Estimated by a model fitted to DFT

{"compound": "titanium nitride (100) (Fm-3m)/TiRe(111) (Pm-3m) stack", "method": "ML-estimated r2SCAN+rVV10", "work of separation W_sep [J/m2]": 3.51}
{"compound": "LaPt2(111) (Fd-3m)/Fe3Al2Si4(010) (Cmcm) stack", "method": "ML-estimated r2SCAN+rVV10", "work of separation W_sep [J/m2]": 3.08}
{"compound": "rhenium(0001)/tantalum hemicarbide (01−12) (anti-CdI2 type)", "method": "ML-estimated r2SCAN+rVV10", "remark": "this method has passed no lab check, and failed one on pairs that react", "work of separation W_sep [J/m2]": 4.36}
{"compound": "InGaAs2(100) (P-4m2) [zincblende (110)]/silica(100) (P41212) stack", "method": "ML-estimated r2SCAN+rVV10", "work of separation W_sep [J/m2]": 1.58}
{"compound": "zinc selenide (100) (F-43m)/antimony selenide (100) (Pnma) stack", "method": "ML-estimated r2SCAN+rVV10", "work of separation W_sep [J/m2]": 0.38}
{"compound": "Cu3Au(100) (Pm-3m)/hafnium disilicide (001) (Cmcm) stack", "method": "ML-estimated r2SCAN+rVV10", "work of separation W_sep [J/m2]": 3.21}
{"compound": "yttrium pyrogermanate (001) (P43212)/potassium bromide (100) (Fm-3m) stack", "method": "ML-estimated r2SCAN+rVV10", "work of separation W_sep [J/m2]": 0.59}
{"compound": "titanium(0001)/V-terminated trivanadium silicide (111) (A15 type)", "method": "ML-estimated r2SCAN+rVV10", "remark": "this method has passed no lab check, and failed one on pairs that react", "work of separation W_sep [J/m2]": 4.44}
{"compound": "BaZrN2(001) (P4/nmm)/cobalt aluminate (100) (Fd-3m) stack", "method": "ML-estimated r2SCAN+rVV10", "work of separation W_sep [J/m2]": 1.88}
{"compound": "Y5Ge3(0001) (P63/mcm)/RbTbSe2(0001) (R-3m) stack", "method": "ML-estimated r2SCAN+rVV10", "remark": "this method failed a lab check: work of separation", "work of separation W_sep [J/m2]": 0.74}
{"compound": "P42/mnm RuO2(101) on P63/mmc Ti3AlC2(0001)", "method": "ML-estimated r2SCAN+rVV10", "work of separation W_sep [J/m2]": 5.68}
{"compound": "YIr2(110) (Fd-3m)/ZrRh3(110) (Pm-3m) stack", "method": "ML-estimated r2SCAN+rVV10", "work of separation W_sep [J/m2]": 5.01}
{"compound": "barium nickelate (11-20) (P63/mmc)/barium selenide (100) (Fm-3m) stack", "method": "ML-estimated r2SCAN+rVV10", "work of separation W_sep [J/m2]": 0.79}
{"compound": "iridium oxide (100) (P42/mnm)/barium trisulfide (100) (P-421m) stack", "method": "ML-estimated r2SCAN+rVV10", "remark": "this method failed a lab check: work of separation", "work of separation W_sep [J/m2]": 1.56}
{"compound": "cobalt distannide (101) (I4/mcm)/LaGa2(10-11) (P6/mmm) stack", "method": "ML-estimated r2SCAN+rVV10", "work of separation W_sep [J/m2]": 1.68}
{"compound": "terbium monotelluride (100) (Fm-3m)/ruthenium dioxide (110) (P42/mnm) stack", "method": "ML-estimated r2SCAN+rVV10", "work of separation W_sep [J/m2]": 2.9}
{"compound": "Cu2MgSiSe4(010) (Pmn21)/Ag2ZnSiS4(010) (Pc) stack", "method": "ML-estimated r2SCAN+rVV10", "work of separation W_sep [J/m2]": 0.73}
{"compound": "Sb2Te(0001) (P-3m1)/SrIn2P2(0001) (P63/mmc) stack", "method": "ML-estimated r2SCAN+rVV10", "remark": "this method failed a lab check: work of separation", "work of separation W_sep [J/m2]": 1.21}
{"compound": "Ta3Al2C(110) (P4132)/calcium stannate (10-14) (R-3) stack", "method": "ML-estimated r2SCAN+rVV10", "remark": "this method failed a lab check: work of separation", "work of separation W_sep [J/m2]": 2.21}
{"compound": "Zr9S2(001) (I41/amd)/Ca4Bi2O(001) (I4/mmm) stack", "method": "ML-estimated r2SCAN+rVV10", "remark": "this method failed a lab check: work of separation", "work of separation W_sep [J/m2]": 1.39}
{"compound": "LaZn(110) (Pm-3m)/YCuO2(10-10) (P63/mmc) stack", "method": "ML-estimated r2SCAN+rVV10", "remark": "this method failed a lab check: work of separation", "work of separation W_sep [J/m2]": 1.28}
{"compound": "niobium(110)/tungsten disilicide (110) (molybdenum disilicide type)", "method": "ML-estimated r2SCAN+rVV10", "remark": "this method has passed no lab check, and failed one on pairs that react", "work of separation W_sep [J/m2]": 4.66}
{"compound": "ScPt(111) (Pm-3m)/ditantalum nitride (0001) (P-31m) stack", "method": "ML-estimated r2SCAN+rVV10", "work of separation W_sep [J/m2]": 3.98}
{"compound": "I41/amd Sn(101) on P-1 HfZrO4(110) [baddeleyite (110)]", "method": "ML-estimated r2SCAN+rVV10", "remark": "this method failed a lab check: work of separation", "work of separation W_sep [J/m2]": 0.68}
{"compound": "holmium monotelluride (100) (Fm-3m)/vanadium phosphide (10-10) (P63/mmc) stack", "method": "ML-estimated r2SCAN+rVV10", "work of separation W_sep [J/m2]": 1.43}
{"compound": "I4/mmm TiGa3(112) on Pnma Sr2Si(001)", "method": "ML-estimated r2SCAN+rVV10", "remark": "this method failed a lab check: work of separation", "work of separation W_sep [J/m2]": 1.44}
{"compound": "NdPt2(100) (Fd-3m)/Zr2InN(0001) (P63/mmc) stack", "method": "ML-estimated r2SCAN+rVV10", "work of separation W_sep [J/m2]": 3.73}
{"compound": "lanthanum(110) (Fm-3m)/LaMg3(110) (Fm-3m) stack", "method": "ML-estimated r2SCAN+rVV10", "work of separation W_sep [J/m2]": 1.67}
{"compound": "cobalt disilicide (111) (Fm-3m)/iridium oxide (110) (P42/mnm) stack", "method": "ML-estimated r2SCAN+rVV10", "work of separation W_sep [J/m2]": 3.19}
{"compound": "YCuS2(100) (Pnma)/CaZn2As2(10-11) (P-3m1) stack", "method": "ML-estimated r2SCAN+rVV10", "work of separation W_sep [J/m2]": 0.55}
{"compound": "Ti5Al2C3(0001) (R-3m)/Ba2NF(0001) (R-3m) stack", "method": "ML-estimated r2SCAN+rVV10", "remark": "this method failed a lab check: work of separation", "work of separation W_sep [J/m2]": 1.55}
{"compound": "Ti5Al2C3(0001) (R-3m)/Mn2Au(110) (I4/mmm) stack", "method": "ML-estimated r2SCAN+rVV10", "work of separation W_sep [J/m2]": 3.51}